Predictions of a model fitted to DFT for known or invented materials (not simulated directly).

formula; space group; theory; remark; top optical phonon [cm⁻¹]
ordered K0.625Na0.375Br; No. 150; ML-r2SCAN+rVV10; without LO-TO splitting; 175
Zr3TiNb4O12N4; No. 8; ML-HSE; without LO-TO splitting; 891
SrTiNb5N6; No. 14; ML-r²SCAN; without LO-TO splitting; 657
Ti2Ga2IrPd; No. 189; ML-r²SCAN; without LO-TO splitting; 280
MgMnS2; No. 2; ML-r2SCAN+rVV10; without LO-TO splitting; 336
Ag2Al2O3S; No. 5; ML-r²SCAN; without LO-TO splitting; 798
Mg2GaPN4; No. 31; ML-r²SCAN; without LO-TO splitting; 939
RbKTa2O6; No. 225; ML-r2SCANh; without LO-TO splitting; 818
C6H5BKN3; No. 2; ML-r2SCAN+rVV10; without LO-TO splitting; 3317
Ce2SiS5; No. 82; ML-r²SCAN; without LO-TO splitting; 545
LaV2Si2; No. 139; ML-r²SCAN; without LO-TO splitting; 361
Zn3In2Se6; No. 146; ML-r2SCAN+rVV10; without LO-TO splitting; 237
AgAlSnSe4; I-4; ML-r²SCAN; without LO-TO splitting; 355
La3LuS6; No. 206; ML-r²SCAN; without LO-TO splitting; 307
GeTaS2; No. 194; ML-r²SCAN; without LO-TO splitting; 410
Y3AsTe3; No. 11; ML-r2SCAN+rVV10; without LO-TO splitting; 212